The following values are all machine-learning estimates of the named functional's results, rather than calculations or measurements. Some random noise has been added.

Entry for a single Al atom replacing Si placed at the Ta3Sn (relaxed from COD 4123983)-on-Si(110) interface (remark: an idealized interface): ML-predicted r2SCAN minimum segregation energy (interface minus semiconductor interior, at the most favourable site) = -1.9 eV.
When the TaPd2 (relaxed from COD 1523675)/Ge(110) heterointerface hosting interstitial Co (remark: an idealized interface) is treated with ML-predicted r2SCAN, the best-site segregation energy (interface minus semiconductor interior) is -2.2 eV.
Result for an interstitial Sc atom at the plane of contact between Mg and Si(111) (remark: an idealized interface), ML-predicted r2SCAN level, best-site segregation energy: -0.70 eV.
Applied to the IrO2/Si(001) interface with Zr at an interstitial site (remark: an idealized interface), ML-predicted r2SCAN gives the segregation energy as -2.3 eV.
